Properties predicted by machine learning for known or invented materials:

ML-HSE06 run on SrW2N6 (C2/m) finished: ε_s = 15.6
ML-r2SCAN run on Li6Ta3Cl13 (Fm-3m, no. 225), (100) facet finished: valence band maximum below the vacuum level = 5.05 eV
ML-r2SCAN run on Ti2WRu5B2 (P4/mbm, no. 127) finished: predicted band gap E_g = 0.00 eV
ML-r2SCAN run on HfTi15Zn3Sb3 (I-4m2) finished: bare plasma frequency ω_pl = 1.60 eV
ML-r²SCAN+rVV10 run on ZnAl2SiN4 (I-42m) finished: ΔE_f = -1.35 eV/atom
ML-r2SCAN run on ZnNiCrO4 (Imma, no. 74) finished: ΔE_f = -1.78 eV/atom
ML-r2SCAN run on amorphous Sb45Al40La15 oxynitride with 39% N (remark: a learned potential made the glass) finished: predicted gap with tail states = 2.24 eV
ML-r²SCAN+rVV10 run on amorphous Si81Ca19 oxynitride with 39% N (remark: a learned potential made the glass) finished: formation energy relative to the pure elements = -2.26 eV/atom
ML-r²SCAN+rVV10 run on Fm-3m Ir(111) on Fm-3m SrSe(100), fit 2 (remark: this method failed a lab check) finished: separation work = 1.25 J/m²
ML-r²SCAN+rVV10 run on monoclinic Zn2V2O7(110)/B1 MgO(100) interface, coincidence cell 2 (remark: this method failed a lab check) finished: separation work = 0.85 J/m²
ML-r²SCAN+rVV10 run on Pm-3m KMgF3(100) on P-3c1 Mg4Nb2O9(0001) (remark: this method failed a lab check) finished: separation work = 1.54 J/m²
ML-r²SCAN+rVV10 run on Tb9Y4Bi3Te3Se12 (Cmcm, no. 63), (101) facet (remark: 4f levels left out) finished: valence band maximum below the vacuum level = 4.42 eV
ML-r²SCAN+rVV10 run on Rh5Pd2 (R-3m, no. 166), (0001) facet finished: electron work function = 5.16 eV
ML-r²SCAN with HSE06's shift run on a-S0.45Ge0.43As0.12 (remark: a learned potential made the glass; this method failed a lab check) finished: predicted optical band gap (Tauc) = 1.02 eV
ML-r2SCAN run on ScAlN2 (P2_12_12_1, no. 19), (010) facet finished: valence band maximum below the vacuum level = 4.21 eV
ML-r²SCAN+rVV10 run on 1T-PtTe2(0001)/cubic PbTe(110) interface (remark: this method failed a lab check) finished: separation work = 0.38 J/m²